Output of a DFT surrogate for materials that may not exist (not simulated directly)

Calculations on BaSrIrO4 (space group I4mm) with ML-r²SCAN yield a bulk elastic modulus of 137 GPa.

Calculations on Np2Zn3Hg2TeH2S6 (space group P-3m1) with ML-HSE yield a predicted bandgap energy of 1.05 eV.

With ML-r²SCAN, we obtain for HfC on ZnO(0001) an interfacial energy γ of -3.82 J/m^2.

Calculations on MgCd3S4O16 (space group I2_13) with ML-HSE yield a high-frequency dielectric constant ε∞ of 2.64.

Calculations on a (11-20)-oriented surface of copper(I) thiocyanate (space group P6_3mc) with ML-RPBE yield a RPBE adsorption energy of C of 4.61 eV.

Calculations on BaGa4Sb2O12 (space group I4/m) with ML-r²SCAN yield a ΔHf of -2.09 eV/atom.

Calculations on amorphous Ti67Ga33 oxide with ML-r2SCAN+rVV10 (remark: a learned potential made the glass) yield a ΔEf of -2.92 eV/atom.

With ML-r²SCAN, we obtain for amorphous HfO2 with a crystalline PdN overlayer (remark: a learned potential made the glass) an unrelaxed work of separation of 1.51 J/m^2.

Calculations on MgHf3Ru2 (space group P4/mmm) with ML-r²SCAN yield a predicted bandgap energy of 0.00 eV.

With ML-r2SCAN+rVV10 with HSE06 band edges, we obtain for Fe(110)/hexagonal MoTe2(0001) (remark: this method failed a lab check) a barrier height ΦBn of 0.44 eV.

Calculations on bilayer HfTeSe with ML-r2SCAN+rVV10 (remark: this method failed a lab check) yield a work of separation W_sep of 0.287 J/m^2.

With ML-HSE, we obtain for a-Se68Sb19As13 (remark: a learned potential made the glass) a predicted band gap excluding tail states of 1.69 eV.